{"compound": "ThAg3B", "space_group": "Pm-3m", "system": "(211) surface", "method": "ML-r2SCAN meta-GGA", "tensile surface stress averaged over directions [N/m]": 1.04}
{"compound": "SrNiSe2O8", "space_group": "R-3", "system": "(0001) surface plane", "method": "ML-r2SCAN+U", "tensile surface stress averaged over directions [N/m]": -0.34}
{"compound": "MgSi2", "space_group": "P6/mmm", "system": "(10-10) surface plane", "method": "ML-r2SCAN meta-GGA", "tensile surface stress averaged over directions [N/m]": 1.06}
{"compound": "Zn", "space_group": "Im-3m", "system": "(110) surface plane", "method": "ML-r2SCAN meta-GGA", "tensile surface stress averaged over directions [N/m]": 1.91}